Surrogate-model predictions

C on O's site next to Cu on Si's site in alpha-quartz SiO2 (P3221) was studied in ML-HSE, where its binding energy (positive if they attract) (between neutral defects) equals 5.99 eV.
Within estimated HSE, Be on Ga's site next to La on Ga's site in β-Ga2O3 (C2/m) is found to have a binding energy (positive if they attract) (between neutral defects) of 0.61 eV.
Within ML-HSE, the (S_O–Ti_Zn) defect complex in zincite (ZnO) is found to have a binding energy (positive if they attract) (between neutral defects) of -0.08 eV.
Within surrogate HSE, Mg on Zr's site next to Mo on Zr's site in monoclinic ZrO2 (P21/c) is found to have a binding energy (positive if they attract) (Mg_Zr(-2) + Mo_Zr(+2) → Mg_Zr–Mo_Zr(0)) of 1.06 eV.
The (Si_Te–Sn_Cd) defect complex in zinc-blende CdTe was studied in estimated HSE, where its binding energy (positive if they attract) (Si_Te(0) + Sn_Cd(+2) → Si_Te–Sn_Cd(+2)) equals 0.66 eV.
The (Lu_Hf–Sn_Hf) defect complex in monoclinic HfO2 (P21/c, #14) was studied in estimated HSE, where its binding energy (positive if they attract) (Lu_Hf(+1) + Sn_Hf(0) → Lu_Hf–Sn_Hf(+1)) equals 0.16 eV.
Within surrogate HSE, Fe on Al's site next to Ge on Al's site in α-Al2O3 (R-3c) is found to have a binding energy (positive if they attract) (Fe_Al(-2) + Ge_Al(-1) → Fe_Al–Ge_Al(-3)) of -0.33 eV.
Within estimated HSE, the (In_Zn–Si_Zn) defect complex in zinc-blende ZnS (F-43m, #216) (remark: shallow levels aren't counted) is found to have a transition level above valence band (+3/+1) of 1.91 eV.